The numbers that follow are not calculations or measurements: all are machine-learned estimates of what the specified method would give. Some random noise has been added.

In this work, the pairing energy (neutral defects, isolated defects minus complex) for a S–B defect pair (S$_{O}$–B$_{Ge}$) in rutile germanium oxide (P4$_2$/mnm, no. 136) at the ML-hybrid DFT (HSE06) level is about 1.7 eV.
The ML-hybrid DFT (HSE06) number for the pair binding energy (neutral defects, positive if bound) of the complex formed by boron in an interstitial position and gold incorporated on the zinc sublattice in zinc-blende ZnSe is 3.8 eV.
For the pair binding energy for neutral defects (positive if bound) for the Mn_Al-Mn_La complex in rhombohedral AlLaO3, the ML-hybrid DFT (HSE06) value is 1.3 eV.
For a vacancy of Ge next to interstitial Ru in alpha-quartz GeO2 (P3121), we find the ML-hybrid DFT (HSE06) binding energy (positive if they attract) (between neutral defects) to be 10.27 eV.
For reference, the ML-hybrid DFT (HSE06) binding energy (positive if they attract) (between neutral defects) for the (Se_O + Ag_i) complex in B4 ZnO is 0.3 eV.
The ML-hybrid DFT (HSE06) functional places the Eb (neutral pair from neutral constituents, energy released on pairing) for a nearest-neighbor Liᵢ–Hᵢ pair in hexagonal La₂O₃ at 1.3 eV.
Q: What is the ML-hybrid DFT (HSE06) binding energy (positive if they attract) (between neutral defects) for S on P's site next to interstitial Na in zinc-blende GaP (F-43m)? A: 0.4 eV.
For Ba on Y's site next to interstitial F in cubic Y2O3 (Ia-3), the ML-hybrid DFT (HSE06) binding energy (positive if they attract) (between neutral defects) is about 0.30 eV.
Going by ML-hybrid DFT (HSE06), the Eb (neutral defects, energy cost of separating the pair) for Al_{i}-Ti_{i} in zincblende zinc(II) sulfide should be 2.11 eV.
